Estimates, from a fitted model

Columns: ML-estimated volume per atom [Å³ per atom]; ML-estimated Young's modulus [GPa]; ML-estimated Debye temperature [K]
Ca2H3Cl0.4N0.6O6: 11.22 48.4 390
Na2CrSe4: 25.8 20.1 170
LiAgMoO4: 13.31 43.4 260
Ce2Ge14B5H7C4: 14.86 78 320
CaH2SO4: 11.34 47.6 380
Ce2P3Te: 24.4 98 270
Rb2Ge2O5: 17.78 51 280
SmGaSe3: 25.1 66 230
BO9Rb3Zr3: 15.09 125 410
Sr2CuSeO6: 12.66 110 370
KZn(LaO2)3: 15.60 128 360
NdSi2Ir10: 15.21 300 290
SnIn5Ge2: 25.2 37.6 150
SbPS2Cl6: 28.2 13.8 150
Cu3WSb2Pb3O14: 13.55 96 300
BaSb2S2Cl4: 27.9 27.6 180
In7H10C2O12N3 [#4]: 11.34 57 310
GaCoS3: 18.38 75 300
Ca4GaAgS6: 21.7 74 310
K2CaCl4: 30.2 25.8 240
NdKTeO5 [#14]: 14.75 135 410
Rb6Ba4Ag12Se13: 28.2 40.0 170
Ba4ZnRe2O12 [#166]: 13.94 119 310
Rb2RuO4: 19.83 29.2 200
ZnH7C5N2ClO4: 10.70 23.4 300
Hg3La2S2Br7.96I0.04: 30.5 28.4 140
LiCaInN2 [#14]: 13.02 173 500
Ca3AlHO4: 12.38 154 590
BaNd2S4: 25.9 79 270
Sc3AgS5: 20.7 80 310
RbLuTe2: 35.7 46.2 170
InPb2Cl11: 29.9 15.9 140